Formula  Symmetry  Method  Estimated electronic band gap [eV]
triclinic cesium nickel oxide Cs₃NiO₃  P-1, no. 2  ML-r2SCAN+U+rVV10  1.55